Estimated by a model fitted to DFT

compound & symmetry & case & functional & remark & result \\
\hline
aluminium arsenide (AlAs) & - & diffusion of interstitial tantalum, q=+2 & surrogate hybrid DFT (HSE06) & - & migration barrier 2.06 eV \\
polar orthorhombic hafnium dioxide & Pca2₁ & As_O–C_Hf complex & surrogate hybrid DFT (HSE06) & - & binding energy (positive if they attract) (As_O(+5) + C_Hf(0) → As_O–C_Hf(+5)) 4.04 eV \\
magnesium monoxide (MgO) & - & diffusion of interstitial chlorine, q=+1 & ML-estimated DFT (r2SCAN) & - & migration barrier 1.16 eV \\
4H-SiC & P63mc & Ga on Si's site next to interstitial N & ML-predicted hybrid DFT (HSE06) & - & binding energy (positive if they attract) (Ga_Si(-1) + N_i(-1) → Ga_Si–N_i(-2)) -0.55 eV \\
cubic scandium(III) oxide & Ia3̄ & Zn_Sc–Coᵢ complex & surrogate hybrid DFT (HSE06) & shallow levels aren't counted & transition level above valence band (+1/0) 3.22 eV \\
columbium (Nb) & - & V_Nb-mediated Sb_Nb diffusion & ML-DFT (r2SCAN) & - & migration barrier 1.04 eV \\
zinc-blende SiGe & - & Feᵢ–Kᵢ complex, ordered alloy & ML-predicted hybrid DFT (HSE06) & - & binding energy (positive if they attract) (Fe_i(0) + K_i(+1) → Fe_i–K_i(+1)) 0.19 eV \\
bixbyite yttrium(III) oxide & - & C_Y–Lu_Y complex & estimated hybrid DFT (HSE06) & - & binding energy (positive if they attract) (C_Y(+3) + Lu_Y(+1) → C_Y–Lu_Y(+4)) 0.18 eV \\
anatase titanium(IV) oxide & - & Ba_Ti–V_O complex & ML-hybrid DFT (HSE06) & shallow levels aren't counted & transition level above valence band (+2/0) 1.44 eV \\
2H-tungsten(IV) sulfide & - & Nb_W–Ti_W complex & surrogate hybrid DFT (HSE06) & shallow levels aren't counted & transition level above valence band (-2/-3) 1.25 eV \\
carbon (C) & Fd3̄m & B_C–La_C complex & ML-estimated hybrid DFT (HSE06) & - & binding energy (positive if they attract) (Fermi level at the conduction band's bottom) -2.25 eV \\
monoclinic zirconium oxide & P2₁/c & Sn_Zr–Crᵢ complex & surrogate hybrid DFT (HSE06) & shallow levels aren't counted & transition level below conduction band (-1/-2) 0.85 eV \\